SrSnAs2 (No. 122) was studied in ML-r2SCAN+rVV10, where its vibrational free energy (298 K) equals -49 meV/atom. Gd2Zr4O11 (No. 15) was studied in ML-r²SCAN, where its vibrational free energy (298 K) equals 38 meV/atom. Within ML-r²SCAN, ZnCoAs (No. 189) is found to have a vibrational free energy (298 K) of -21 meV/atom. Ag2InBSe4 (No. 82) was studied in ML-r²SCAN, where its vibrational free energy (298 K) equals -35 meV/atom.